amorphous Ta0.54Zr0.24Pb0.22O2.05 by ML-r2SCAN+rVV10 (remark: a learned potential made the glass) -> gravimetric density 7.42 g/cm³